ML-DFT-r2SCAN predicts that La2MgTa3V2B [P3m1, #156] has an interband ε2 at 2 eV of 23.

ML-DFT-r2SCAN gives NdLi4P2 [Pnnm, #58] an interband ε2 at 2 eV of 4.6.

ML-DFT-r2SCAN predicts that TaFe4Rh [F-43m, #216] has an interband ε2 at 2 eV of 30.

ML-DFT-r2SCAN predicts that La2Al17 [R-3m] has an interband ε2 at 2 eV of 26.

ML-r²SCAN+rVV10 gives Co2Te4PdSe2 [Ima2, #46] an interband ε2 at 2 eV of 21.

ML-r²SCAN+rVV10 gives YSb [P4/mmm, #123] an interband ε2 at 2 eV of 13.

ML-DFT-r2SCAN predicts that Mn6CoRu5 [Immm, #71] has an interband ε2 at 2 eV of 26.

ML-DFT-r2SCAN gives Mg3Au9Sn2 [Immm, #71] an interband ε2 at 2 eV of 16.

ML-DFT-r2SCAN predicts that BaAgZnMg2 [Imm2] has an interband ε2 at 2 eV of 10.

ML-DFT-r2SCAN gives La4Ni8As3Pd2Pt3 [Pbam, #55] an interband ε2 at 2 eV of 20.

ML-DFT-r2SCAN gives Sc4AsO3 [P-6, #174] an interband ε2 at 2 eV of 7.

ML-DFT-r2SCAN predicts that Zn2CoCu5Ni4Pd6 [Pmn21] has an interband ε2 at 2 eV of 19.

ML-DFT-r2SCAN gives Sr3Ag8Zn3 [C2/m, #12] an interband ε2 at 2 eV of 12.

ML-DFT-r2SCAN predicts that MnTa4Se8 [P6_3/mmc, #194] has an interband ε2 at 2 eV of 4.5.

ML-DFT-r2SCAN gives Y4DyRh5 [P4/mmm, #123] an interband ε2 at 2 eV of 9.

ML-DFT-r2SCAN gives Ti5Mn2NbGa5Ni2 [R-3m, #166] an interband ε2 at 2 eV of 23.

ML-DFT-r2SCAN gives Hf4IrPd3 [Pm, #6] an interband ε2 at 2 eV of 18.

ML-DFT-r2SCAN predicts that Ba2Fe2SnPd2C2N [R3m, #160] has an interband ε2 at 2 eV of 13.

ML-DFT-r2SCAN gives CaPPd2Sb2 [P-3m1, #164] an interband ε2 at 2 eV of 15.

ML-DFT-r2SCAN gives Li3Sm4Mg3CuNi [P3m1, #156] an interband ε2 at 2 eV of 14.

ML-r²SCAN+rVV10 predicts that ZrLaBi [P4/nmm, #129] has an interband ε2 at 2 eV of 14.

ML-r²SCAN+rVV10 predicts that Ba6AuP2 [C2/m, #12] has an interband ε2 at 2 eV of 4.6.

ML-DFT-r2SCAN gives Y4Rh3Mg [R-3m, #166] an interband ε2 at 2 eV of 10.

ML-DFT-r2SCAN gives Hf5MoMn4 [P4/mmm] an interband ε2 at 2 eV of 13.